Properties predicted by machine learning for materials that may not exist (not first-principles results):

When Cu on Be's site in BaBe2Si2O7 (Pmn21) (in the growth that favours it most) is calculated with ML-r²SCAN with HSE06 band edges (remark: further charges may be stable), the formation energy for E_F in the middle of the band gap is 0.80 eV. When β-Al₀.₂₅In₀.₂₅Ga₁.₅O₃/β-Ga₀.₅Al₁.₅O₃ grown on β-Ga₂O₃(2̄01) is calculated with an ML model of a dielectric-dependent hybrid + SOC (remark: this method failed a lab check), the conduction-band offset (second layer minus the first layer) is 1.08 eV. When Ga₂PdHg₃S₂H₆ (P1̄) is calculated with ML-HSEsol, the electronic dielectric constant is 7.28. We ran ML-r2SCAN on In₄AuPt (P4/mmm) (remark: without LO-TO splitting) and found that its maximum zone-center phonon frequency (no LO-TO splitting) is 149 cm⁻¹.